Estimates, from a fitted model

# ML-estimated atomic volume [Å³]; ML-estimated formation enthalpy [eV/at.]; ML-estimated characteristic Debye temperature [kelvins]
Al0.38V0.62O2 (P42/mnm) 10.4 -2.70 690
Au₀.₄₇Ge₀.₀₂₈₁Pd₀.₅₃₃₉Sn₀.₉₆₈ 20 -0.38 190
CaY2NiO5 12.4 -3.13 450
Hg4MoO7 14.9 -0.99 180
Ge₃B₁₀H₁₁ (Pnn2, No. 34) 11.2 -0.04 340
Tb₂GaS₄ 23 -1.91 270
Y₃InN 22 -1.12 370
H₁₂F₄I₅N 16.9 -0.84 150
Ta₂Cl₃O₂ 18.4 -2.09 230
Ca₃CoRe₂NiO₁₂ 11.7 -2.24 400
Pr₂CrO₆ 14.0 -2.95 350
Tm₀.₉₇Ho₀.₀₃LiGe₂ 18.7 -0.65 290
SrCo₄P₄O₁₈ 11.9 -2.10 500
Li₁₄In₄O₁₃ 10.0 -2.06 560
AsH₈C₄SeNO₆ (P-1, No. 2) 10.5 -0.58 260
Au2Y 20 -0.81 230
Ce₃CdBi₅ (P6₃/mcm, No. 193) 30 -0.78 150
CeN2FO4 13.6 -1.67 290
NaNd₂HO₃ 14.0 -2.76 370
GdCoO3 10.5 -2.59 460
Cs₄P₃S₁₄ 30 -0.79 150
WPbS₂O₈ 13.8 -1.60 260
Ca₂Zn₄Cd₃As₄P₂ 21 -0.58 290
Ta₂CrSe₄ (C2/m, No. 12) 19.4 -0.86 240